Estimates, from a fitted model

Columns: ML-estimated volume per atom V₀ [Å³]; ML-estimated bulk modulus K [GPa]
Ta4BaSe11 [R3, #146]: 25 43
BeEuY2O5: 12.3 140
bismuth monoxide (BiO): 18.0 72
La3Yb3NiRh2S13: 21 78
O14S2Te2Y2Zn: 13.6 53
NaTbS2O8: 12.7 61
RhH2SO5F: 10.4 48
Al6Ge4Sb2Rh: 21 79